Rough figures, taken from calculations and perturbed at random

approximate r2SCAN run on α-quartz germanium oxide (No. 152), vacancy-mediated fluorine diffusion on the oxygen sublattice, q=+3 (remark: The guest and the vacancy have formal charges of one sign, so they may repel, and be kept together only by the definition; In r2SCAN a form with the empty site further from the guest, or the host further rearranged, lies up to 0.2 eV below the lowest compact form) finished: migration barrier along [0 0 1] = 2.78 eV